Formula & Symmetry & System & Theory & Remark & Result \\
\hline
Sr$_{6}$LiTiGaFeO$_{14}$ & P-1 & - & ML-HSE06 & - & predicted electronic band gap 1.2 eV \\
ZnIn2O4 & Fd-3m & Sn on In's site, in the growth that favours it most & ML-r2SCAN with HSE06 band edges & further charges may be stable & defect formation enthalpy with the Fermi energy at midgap -1.7 eV \\
(010) NbInSn surface & Fddd & - & ML-r2SCAN & - & work function Φ 4.1 eV \\
In$_{0.75}$Ga$_{0.25}$As$_{0.4375}$P$_{0.5625}$/In$_{0.4375}$Al$_{0.1875}$Ga$_{0.375}$As heterojunction, pseudomorphic on InP(001) & - & - & ML-HSE06+SOC & this method failed a lab check & conduction band step from In$_{0.75}$Ga$_{0.25}$As$_{0.4375}$P$_{0.5625}$ to In$_{0.4375}$Al$_{0.1875}$Ga$_{0.375}$As 0.1 eV \\
Li$_{2}$HfO$_{3}$ (lithium hafnate) & Fddd & - & ML-r2SCAN & - & predicted electronic band gap 5.4 eV \\
TiGe2NbO6 & P1 & - & ML-r2SCAN & - & m$_{e}$* 4 mₑ \\
Tl(0001)/1L-HfSe$_{2}$ junction & - & - & ML-r2SCAN+rVV10 & - & unrelaxed work of separation W$_{sep}$ 0.5 J m⁻² \\
Sc$_{6}$Pt$_{5}$Si & P2/m & - & ML-r2SCAN & - & ω$_{p}$ 4.4 eV \\